Rough figures, taken from calculations and perturbed at random

Formula; Space group; Case; Functional; Remark; Result
α-quartz SiO₂; P3₂21, trigonal; Mg(Si)-Mg(Si) associate; approximate hybrid DFT (HSE06); Mg_Si–Mg_Si can rearrange into a lower defect; (-2/-1) charge transition level above the VBM 4.35 eV
monoclinic HfO₂; P2₁/c, monoclinic; Al(Hf)-F(O) associate; approximate hybrid DFT (HSE06); the host may rearrange around Al_Hf–F_O(+2); (+1/+2) charge transition level above the VBM 0.37 eV